Properties predicted by machine learning for known or invented materials:

Compound & Space group & System & Functional & Work function [eV] \\
\hline
(001) BBa3NO2Zr surface & No. 129 & - & ML-r²SCAN+rVV10 & 2.33 \\
Ni2VGa & I4/mmm & (101) surface & ML-r²SCAN+rVV10 & 4.74 \\
(01-11) AlFe2V3 surface & No. 164 & - & ML-DFT-r2SCAN & 3.91 \\
(211) Al14Mg13 surface & No. 229 & - & ML-DFT-r2SCAN & 3.80 \\
(102) AlGeZr surface & No. 62 & - & ML-DFT-r2SCAN & 4.05 \\
La3AsP2 & Immm & (103) surface & ML-r²SCAN+rVV10 & 3.70 \\
(0001) AuH2Rb2 surface & No. 166 & - & ML-r²SCAN+rVV10 & 2.30 \\
(001) Cu2Pd3Sb2 surface & No. 12 & - & ML-DFT-r2SCAN & 4.64 \\